# Predictions of a model fitted to DFT (not calculations)

With ML-r2SCAN meta-GGA, we obtain for monoclinic Li-Zr-Zn-Rh compound LiZr$_{4}$Zn$_{6}$Rh (P2$_{1}$/m) a predicted energy band gap of 0.0 eV.

Calculations on orthorhombic barium copper nickel fluoride (BaCuNi$_{2}$F$_{8}$) (Cmmm) with ML-r2SCAN+U yield a predicted energy band gap of 2.1 eV.

Calculations on orthorhombic calcium praseodymium palladium silicide (CaPrPdSi$_{3}$) (Fmmm) with ML-r2SCAN meta-GGA (remark: 4f levels left out) yield a predicted energy band gap of 0.0 eV.

With ML-r2SCAN meta-GGA, we obtain for orthorhombic Ta-Li-Re compound TaLiRe (Imma) a predicted energy band gap of 0.0 eV.

Calculations on monoclinic ScAlInGaO$_{6}$ (P2$_{1}$/m) with ML-r2SCANh yield a predicted energy band gap of 4.3 eV.

With ML-r2SCAN meta-GGA, we obtain for rhombohedral calcium yttrium aluminum antimonide (Ca$_{3}$YAlSb$_{4}$) (R3c) a predicted energy band gap of 0.2 eV.

Calculations on tetragonal Hf-Zr-Mn-Pt compound HfZr$_{4}$MnPt$_{4}$ (P4/mbm) with ML-r2SCAN meta-GGA yield a predicted energy band gap of 0.0 eV.

With ML-r2SCAN meta-GGA, we obtain for ScAl3C3 (R3m) a predicted energy band gap of 0.6 eV.

With ML-r2SCAN+rVV10, we obtain for orthorhombic silver scandium telluride (Ag$_{2}$ScTe$_{3}$) (Cmc2$_{1}$) a predicted energy band gap of 0.0 eV.

Calculations on hexagonal Zr-In-Zn compound Zr$_{2}$InZn$_{3}$ (P6$_{3}$/mmc) with ML-r2SCAN meta-GGA yield a predicted energy band gap of 0.0 eV.

With ML-r2SCAN meta-GGA, we obtain for Nb2Pt3W2C6 (P4/nmm) a predicted energy band gap of 0.0 eV.

Calculations on trigonal TiCrFe$_{3}$Co$_{2}$Pt (P3) with ML-r2SCAN meta-GGA yield a predicted energy band gap of 0.0 eV.